* RbCu(SeO4)2 in P-1: ML-HSE06 estimated band gap 2.7 eV